# Values estimated by a neural network for real and hypothetical materials (not first-principles results)

[ML-HSE06 with spin–orbit coupling] AlSb0.6875As0.3125/In0.4375Al0.5625As0.375Sb0.625 on GaSb(001) (remark: this method failed a lab check): conduction band offset ΔEc (positive if lower in AlAs0.3125Sb0.6875) = -0.15 eV
[ML-HSE06 with spin–orbit coupling] Zn0.4375Cd0.5625Se0.625Te0.375/MgSe0.8125Te0.1875 on InP(001) (remark: this method failed a lab check): conduction band offset ΔEc (positive if lower in Zn0.4375Cd0.5625Se0.625Te0.375) = 0.77 eV
[ML-HSE06 with spin–orbit coupling] GaAs/In0.5Al0.3125Ga0.1875P on GaAs(001) (remark: this method failed a lab check): conduction band offset ΔEc (positive if lower in GaAs) = 0.25 eV
[ML-HSE06 with spin–orbit coupling] In0.25Al0.75As0.3125P0.6875/AlP0.5625As0.4375 on GaP(001) (remark: this method failed a lab check): conduction band offset ΔEc (positive if lower in In0.25Al0.75As0.3125P0.6875) = -0.06 eV